Formula	Symmetry	Functional	Remark	Result
CdSe–CdTe heterointerface, (001) orientation, at the in-plane lattice constant of InP	-	ML-HSE06 with spin–orbit coupling	this method failed a lab check	valence band offset ΔEv (positive if lower in CdTe) -1.1 eV
GaAs0.6875P0.3125–Ge heterointerface, (001) orientation, at the in-plane lattice constant of GaP0.75Sb0.25	-	ML-HSE06 with spin–orbit coupling	this method failed a lab check	conduction band offset ΔEc (positive if lower in GaAs0.6875P0.3125) -0.2 eV
AgIn7Nb8F48	R-3	ML-r²SCAN	-	modulus of elasticity in shear 4.7 GPa
Ca2FeH6	Fm-3m	ML-r²SCAN	-	static k value 10